ML estimates for known or invented materials

Calculations on SrEuH2Br2 [P4mm, no. 99] with ML-DFT (r2SCAN) yield a bulk modulus of 36 GPa.
With ML-r2SCAN+rVV10, we obtain for C4H14MgN2O10P2 [P2_1, no. 4] an electron effective mass mn* (density of states) of 10.3 m_e.
Calculations on La3In8Sn3 [Immm] with ML-DFT (r2SCAN) yield a ρλ along the worst axis of 29.0 ×10⁻¹⁶ Ω m².
With ML-r2SCAN+U, we obtain for Ni16CoSi7O32 [Cm, no. 8] (at 300 K) a wavenumber below which vibrational modes carry 90% of the heat current of 156 1/cm.